Surrogate-model predictions

Crystal, System, Theory, Remark, Result
monoclinic HfO2, As on the O site next to a N atom at an interstitial site, ML-HSE06, shallow levels aren't counted, transition level below conduction band (+2/0) 3.12 eV
anatase TiO2, hydrogen interstitial beside a La_Ti substitution, estimated HSE06, shallow levels aren't counted, distance of the +1/0 level below the conduction band 2.69 eV
zinc-blende InP, P occupying one In site directly beside Ga on the P sublattice, surrogate HSE06, shallow levels aren't counted, transition level below conduction band (+1/0) 0.82 eV
α-quartz SiO2, nearest-neighbor pair of Hf at a Si site and B replacing a Si atom, estimated HSE06, shallow levels aren't counted, 0/-1 level below the conduction band minimum 5.68 eV